Approximate values: calculated results with some random noise added.

Next is a vacant Si site in zircon-type HfSiO$_4$ (remark: v_Si(0) can rearrange into a lower defect; v_Si can rearrange into a lower defect), where approximate HSE puts the metastable (+/0) CTL above the VBM at about -0.53 eV.
The approximate HSE prediction for the complex binding energy (E$_F$ at midgap, isolated defects minus complex) of a complex of the O interstitial and a Si vacancy in diamond cubic Si (Fd$\bar{3}$m, cubic) is about 1.90 eV.
In this work, the conduction band offset (Sc$_{0.8}$Er$_{0.2}$O$_{1.5}$ relative to Si) for the Sc$_{0.8}$Er$_{0.2}$O$_{1.5}$/Si interface (remark: a learned potential made the glass; this method failed its lab check; 4f levels left out) at the approximate r²SCAN with hybrid band edges level is 1.46 eV.
The short answer is that the approximate r²SCAN metastable (2+/+) CTL above the VBM for a complex of interstitial Si and a substitutional Sn impurity in diamond cubic Si (Fd$\bar{3}$m, cubic) is 0.0 eV.
For a substitutional Bi impurity (Ge or Si site) at the Si$_{0.75}$Ge$_{0.25}$-on-Si(110) interface (1.19×10¹⁴/cm²) (remark: the alloy is an ordered stand-in), approximate HSE gives the E(solute at interface) − E(solute in bulk Si$_{0.75}$Ge$_{0.25}$) as -0.08 eV.
